Estimates for ideal, clean interfaces

crystal	functional	remark	work of separation W_sep [J/m2]
R-3m B(10-11) on R-3 NiTiO3(0001)	estimated r2SCAN+rVV10	-	3.14
Mo2B(001)/LaRh(010) interface	estimated r2SCAN+rVV10	-	3.08
P-6m2 TaN(10-10) on P63/mmc Ti3Al(10-10)	estimated r2SCAN+rVV10	-	3.62
InBO3(10-14)/Ba2OTe(001) interface	estimated r2SCAN+rVV10	-	0.77
Ag3Sn(001)/ScSi(001) interface	estimated r2SCAN+rVV10	-	1.66
R-3m MoB2(10-14) on P21/m HfTe3(001)	estimated r2SCAN+rVV10	-	1.29
TlErS2(0001)/Er2O2Se(0001) interface	estimated r2SCAN+rVV10	-	0.24
PdCoO2(01-12)/LiTl(110) interface	estimated r2SCAN+rVV10	-	2.19
ZrC(100)/PtS(110) interface	estimated r2SCAN+rVV10	this method failed a lab check: work of separation	1.74
SrSn(010)/Ta2N(0001) interface	estimated r2SCAN+rVV10	-	1.86
Ir(110)/Nd2O2Se(01-11) interface	estimated r2SCAN+rVV10	this method failed a lab check: work of separation	2.03
Fm-3m TiC(100) on Fm-3m NdSe(100)	estimated r2SCAN+rVV10	-	1.58
Tm(0001)/Ba2ZrO4(001) interface	estimated r2SCAN+rVV10	this method failed a lab check: work of separation	1.46
NdPt2(111)/CuAu(101) interface	estimated r2SCAN+rVV10	-	2.8
Ge(110)/SrHfO3(001) interface	estimated r2SCAN+rVV10	-	1.41
Immm Li2PdO2(001) on Pnna SnWO4(010)	estimated r2SCAN+rVV10	-	0.54